crystal; space group; method; result
Ni2MgB2C (101); I4/mmm; ML-r²SCAN; surface energy 2.0 J/m2
Co(0001) on top of NaCl(001); -; ML-r2SCAN+rVV10 with HSE06 band edges; electron barrier 2.9 eV